Values estimated by a neural network for possibly hypothetical materials (not first-principles results).

We ran ML-DFT (r2SCAN) on AlSbO3(SeO3) (P3) and found that its estimated band gap is 3.0 eV.
We ran ML-DFT (r2SCAN) on Y2Zn5Hf (Cmcm) and found that its bulk modulus is 84 GPa.
We ran ML-DFT (r2SCAN) on Cu2IrO5 (C2/c) and found that its shear modulus is 67 GPa.
We ran ML-r²SCAN+rVV10 on Ba7V2H7ClO7 (P4/mmm) and found that its bulk modulus is 66 GPa.
We ran ML-r²SCAN+rVV10 on YZn3Cu5Si2 (R3m) and found that its plasma frequency is 4.5 eV.
We ran ML-DFT (r2SCAN) on a-SiO2/a-HfO2 (oxide layer: 50% Nd + 50% Ti, 3.6×10¹⁴ cations/cm²) (remark: a learned potential made the glass; this method failed a lab check; the HfO2 is largely crystalline) and found that its threshold shift is -0.30 V.
We ran ML-hybrid DFT (HSE06) on Ba2MgIn2As4 (C2/m) and found that its estimated band gap is 0.7 eV.
When ThSn2N (001) (P4/nmm) is calculated with ML-r²SCAN+rVV10, the work function is 4.6 eV.
We ran ML-DFT (r2SCAN) on C6H9NO6 (Cc) (remark: without LO-TO splitting) and found that its top optical phonon is 3414 cm⁻¹.
We ran ML-DFT (r2SCAN) on Sr8CuSi2 (C2/m) and found that its shear modulus is 13 GPa.
When Y3Ag2Mg4 (C2/m) is calculated with ML-DFT (r2SCAN), the energy of formation is -0.2 eV per atom.
We ran ML-DFT (r2SCAN) on the (111) surface of TaCu6Sb (Pm-3) and found that its work function is 4.6 eV.